Calculated results with some random noise added

Within approximate HSE06, S on O's site next to Sn on Hf's site in monoclinic HfO2 in P21/c (remark: S_O–Sn_Hf(+8) has rearranged away from the named sites; the host may rearrange around S_O–Sn_Hf(+8); S_O–Sn_Hf(+8) may not be converged; S_O(+8) may not be converged; a level of S_O–Sn_Hf may be missing) is found to have a binding energy (positive if they attract) (S_O(+8) + Sn_Hf(0) → S_O–Sn_Hf(+8)) of 0 eV.

As at the Si position paired with a vacant Si site in 4H-SiC was studied in approximate HSE06 (remark: As_Si–v_Si(+1) can rearrange into a lower defect; As_Si–v_Si can rearrange into a lower defect; v_Si can rearrange into a lower defect), where its binding energy (positive if they attract) (As_Si(+1) + v_Si(0) → As_Si–v_Si(+1)) equals -0.34 eV.

Ca at the Al position paired with a vacant Al site in wurtzite AlN was studied in approximate HSE06 (remark: the host may rearrange around Ca_Al–v_Al(-1); Ca_Al–v_Al can rearrange into a lower defect; v_Al can rearrange into a lower defect), where its binding energy (positive if they attract) (Ca_Al(-1) + v_Al(0) → Ca_Al–v_Al(-1)) equals 0.33 eV.

Within approximate HSE06, a substitutional In impurity paired with the Cu interstitial in diamond cubic Si is found to have a binding energy (positive if they attract) (Fermi level at mid-gap) of 0.74 eV.

Within approximate HSE06, Ti at the Al position paired with Y at the Al position in α-Al2O3 in R-3c, #167 is found to have a binding energy (positive if they attract) (Ti_Al(+1) + Y_Al(+1) → Ti_Al–Y_Al(+2)) of 0.16 eV.

P at the Ge position paired with Sb at the Si position in zincblende SiGe in F-43m, #216 (atomically ordered alloy) was studied in approximate HSE06 (remark: P_Ge–Sb_Si(+2) can rearrange into a lower defect), where its binding energy (positive if they attract) (Fermi level at the valence band's top) equals -0.49 eV.

Within approximate HSE06, Ca on Ga's site next to interstitial Be in wurtzite GaN in P63mc is found to have a binding energy (positive if they attract) (Ca_Ga(-1) + Be_i(+2) → Ca_Ga–Be_i(+1)) of 1.43 eV.